Learned estimates of DFT results for known or invented materials (not simulated directly).

Task: estimate the ML-r²SCAN result for C6 Hf1 Nb2 Ta9 in P31m, No. 157.
Answer: shear modulus 149 GPa

Task: estimate the ML-r²SCAN result for Be1 O8 Sb2 Si1 in I$\bar{4}$m2, No. 119.
Answer: shear modulus 120 GPa